A fitted model's guesses for known or invented materials

According to ML-r2SCAN+rVV10 with HSE06 band edges, Pmc21 AlGaN2(100) [wurtzite (11-20)] on I41/amd TiO2(112) has a valence-band offset (AlGaN2 minus TiO2) of 1.05 eV.

At the ML-r2SCAN+rVV10 with HSE06 band edges level, the Na2S5(110)/K2PtCl4(111) heterojunction shows a valence-band offset (Na2S5 minus K2PtCl4) of 1.13 eV.

At the ML-r2SCAN+rVV10 with HSE06 band edges level, P-4m2 HgCdTe2(001) [zincblende (100)] on P-6m2 GaSe(0001) shows a valence-band offset (HgCdTe2 minus GaSe) of 0.50 eV.

According to ML-r2SCAN+rVV10 with HSE06 band edges, the Al4CO4(110)/OsSb2(010) heterojunction has a valence-band offset (Al4CO4 minus OsSb2) of -1.83 eV.